Approximate values: calculated results with some random noise added.

Method: approximate r2SCAN; property: migration barrier in all three dimensions; structure: Br migration by the interstitial mechanism in BN (F-43m, zinc-blende, charge -1); value: 4.56 eV.
Going by approximate r2SCAN, the [0 0 1] migration barrier for Ti-vacancy-assisted migration of Ti-site W in rutile TiO2 (charge state -2) should be 2.4 eV.
This section concerns a vertical SnO/GaS heterostructure of monolayers (remark: this method failed a lab check: barrier for holes), whose valence band offset (GaS relative to SnO) in approximate r2SCAN+rVV10 with HSE06 band edges is -0.82 eV.
When interstitial Pt (Pt_{i}) diffusion in α-quartz SiO2 (charge state +2) is treated with approximate r2SCAN, the upper limit of the migration energy for three-dimensional diffusion is about 2.1 eV.
As for AlAs0.6875Sb0.3125/AlP0.5Sb0.5 on AlAs0.6875Sb0.3125(001), the conduction band offset (AlP0.5Sb0.5 relative to AlAs0.6875Sb0.3125) with approximate HSE06 + SOC comes out at about -0.26 eV.
Based on approximate r2SCAN with HSE06 band edges, the ΦBn for the ErSi/Si(110) metal-semiconductor junction, with As segregation (remark: this method failed its lab check; 4f levels left out) is estimated at about 0.9 eV.
For reference, the approximate HSE06 E_bind for Fermi level at the conduction band minimum (positive means attraction) for the Li–Al complex (Li_{i}–Al_{Ga}) in monoclinic Ga2O3 is -0.6 eV.
Question: For the Li–Ca complex (Li_{Ga}–Ca_{Ga}) in wurtzite GaN (#186), what is the lowest energy found at a separation of 4.5 Å relative to the nearest-neighbor pair (charge state -3) in approximate r2SCAN? Answer: -0.14 eV.
In this work, the E(Ge site, bulk Si0.5Ge0.5) − E(main interface site) for the Si0.5Ge0.5/Si(110) heterojunction with C on an interfacial Ge or Si site (1.19×10¹⁴ per cm²) (remark: the alloy is an ordered stand-in) at the approximate r2SCAN level is 0.2 eV.
We consider Au solute in Ag at 750 K, for which the approximate r2SCAN E_seg at the most stable site is about -0.16 eV.
Entry for amorphous Al0.9Sr0.1O1.45 on GaN (remark: a learned potential made the glass; this method failed a lab check: barrier for electrons): approximate r2SCAN with hybrid band edges electron injection barrier = about 1.80 eV.
Question: For the Ga–Ga complex (Ga_{Al}–Ga_{Al}) in wurtzite AlN, what is the lowest energy found at a separation of 4.37 Å relative to the nearest-neighbor pair (charge state 0) in approximate r2SCAN? Answer: about 0.35 eV.
For the vacancy–N complex (V_{O}–N_{O}) in cubic Y2O3 (#206), the E_bind for (N_{O}–V_{O})[0] from N_{O}[-] + V_{O}[+] (positive means attraction) at the approximate PBE0 level of theory is 0.39 eV.
In the approximate r2SCAN description of interstitial Si (Si_{i}) diffusion in zinc-blende CdTe (charge state +2), the migration barrier in all three dimensions is about 0.6 eV.
If approximate r2SCAN+rVV10 with HSE06 band edges is used for Fm-3m Pd(100) on an Ia-3 Sc2O3(110) substrate (remark: this method failed a lab check: a barrier's change between two metals on one substrate), the resulting ΦBp is 2.95 eV.
Q: What is the approximate HSE06 charge-state transition level (0/3-) under the CBM for a vacancy on the Sc sublattice in C-type Sc2O3? A: about 3.68 eV.
